Estimates, from a fitted model

# ML-estimated lattice thermal conductivity [W/mK]; ML-estimated ΔH_f [eV per atom]; ML-estimated room-temperature thermal conductivity [W/(cm K)]; ML-estimated compression modulus [GPa]
SrEu2Bi2 | 1.37 -1.13 0.0165 34
Zr2AlP3 | 9.9 -1.27 0.156 130
Co2AlAu | 9.0 -0.24 0.53 180
Nd0.85Fe3.9Al0.1O12 | 3.23 -1.53 0.0335 78
NdCd2Sb2 | 1.86 -0.57 0.0195 50
ZrRhBi [F-43m] | 9.4 -0.83 0.091 130
YbAsRh | 3.35 -1.10 0.057 120
Bi2TeBr [C2/m, #12] | 0.77 -0.37 0.0071 36
Pt0.99Rh0.01As2 | 19.0 -0.61 0.148 210
K3GaAs2 | 0.82 -0.58 0.0129 20
NaGaFe2 | 4.30 -0.01 0.096 66
Cs2Cd5GeTeSe7 | 0.73 -0.79 0.00446 29
Li0.2CdP1.6As0.4 | 2.44 -0.23 0.0161 52
Na2Cd8Ge3As10 | 0.96 -0.21 0.0119 48
SmGe2Pd | 2.86 -0.84 0.143 100
TmMnSi [F-43m] | 8.2 -0.63 0.0367 100
ZnCuGeTe3As2 | 3.14 -0.20 0.0211 54
Ag5GeAs3 | 0.422 0.01 0.0472 73
Pr0.27Gd0.63Fe4Sb12 | 1.26 -0.22 0.0161 90
Mo2S4Zn | 11.9 -0.90 0.055 110
Cu2Si [P4/nmm, #129] | 3.21 -0.06 0.72 130
La0.89Fe2.36V1.64Sb12.02 | 1.43 -0.25 0.0144 90
Ho3Ge5Ti | 3.06 -0.82 0.102 90
TbCo0.9Pt0.1Sb | 2.48 -0.81 0.0165 100